Neural-network predictions for real and hypothetical materials (not calculations):

| Formula | Space group | Case | Functional | Remark | Result |
|---|---|---|---|---|---|
| Sr₄Te₂F | R3̄m | (0001) surface plane | ML-r2SCAN | - | E_surf 0.34 J/m² |
| SrRh₂Fe₃ | P6/mmm | (112̄1) surface plane | ML-PBEsol | - | E_surf 1.64 J/m² |
| film of W₃Co on a-ZrO₂ | - | - | ML-r2SCAN | a learned potential made the glass; this method failed a lab check | effective gate work function φm,eff 4.11 eV |
| GeP₂H₁₇C₁₇ | Fm3̄m | - | ML-r2SCAN+rVV10 | - | electron band mass 2.8 m_0 |
| K₆BaSnAsBr₉ | Fm3̄m | - | ML-r2SCAN | - | r2SCAN-calculated ε_inf 3.08 |
| Cs₉U₂As₄O₂₁ | I4/m | - | ML-HSE06 | - | estimated band-gap energy 3.99 eV |
| Cmcm YGe(001) on I-42m NiSi3P4(100) | - | - | ML-r2SCAN+rVV10 | this method failed a lab check | separation work 1.74 J/m² |
| a-Nb₀.₆₅Hf₀.₃₅O₂.₃₂₅ | - | - | ML-r2SCAN+rVV10 | a learned potential made the glass | modulus of elasticity in tension 87 GPa |
| Mg₃AgZn | Cmcm | (111) surface plane | ML-r2SCAN | - | work function φ 3.84 eV |
| ordered TbAl₄.₅Ga₄.₅Pt₂ | P6/mmm | - | ML-r2SCAN | without LO-TO splitting | highest Γ-point phonon frequency 372 cm⁻¹ |
| Sr8In2Al | Immm | - | ML-r2SCAN | - | bulk modulus B 20.9 GPa |
| MoSi₂(110)–1L-PdSe₂ interface | - | - | ML-r2SCAN+rVV10 | - | work per unit area to rigidly separate the interface 2.11 J/m² |
| Rh₂ZrSn | I4/mmm | Rhᵢ migration, path: the easiest | ML-r2SCAN on a learned potential's paths | - | migration energy barrier 0.56 eV |
| LiLaSnBi | P4/nmm | - | ML-r2SCAN+rVV10 | - | bulk modulus B 47.2 GPa |
| Ba₃Fe₃SbGe₂O₁₄ | P321 | (101̄2) surface plane | ML-r2SCAN+U+rVV10 | - | ionization energy 5.36 eV |
| a-Sb₂₉Si₁₈Te₅₃ | - | - | ML-r2SCAN+rVV10 | a learned potential made the glass | per-atom formation energy 0.04 eV/atom |
| RhPtAl | Pnma | neutral vacancy on the Pt sublattice, Pt-rich | ML-r2SCAN | - | formation enthalpy 1.85 eV |
| monolayer MoTe2 on Zn(10-10) | - | - | ML-r2SCAN+rVV10 with HSE06 band edges | this method failed a lab check | barrier height ΦBn 0.61 eV |
| Mg(0001)–1L-SnSe₂ interface | - | - | ML-r2SCAN+rVV10 with HSE06 band edges | this method failed a lab check | barrier height ΦBn 0.09 eV |
| Ba3Al2O5F2 | I4/mmm | (001) surface, from the bulk band edges | ML-r2SCAN | - | ionization energy 3.06 eV |
| RbSCO | P2 | - | ML-HSE06 | - | electronic dielectric constant 2.62 |
| ZnFe(PO₄)₂ | P2₁/m | at 300 K | ML-r2SCAN+U | - | phonon thermal conductivity of the isotopically pure crystal 3.00 W/m·K |
| K₄LiPu₃O₁₂ | Im3̄m | vacancy on the O sublattice | ML-HSE06 | further charges may be stable | trap level Et − Ev (+/0) 1.88 eV |
| Ba₂Sn₃O₈ | C2/m | at 300 K | ML-r2SCAN | - | phonon thermal conductivity of the isotopically pure crystal 6.7 W/m·K |